Estimated by a model fitted to DFT

According to ML-r²SCAN+rVV10, P-3m1 TiTe2(0001) on R-3m Bi(01-12) has a work of separation of 0.4 J m⁻².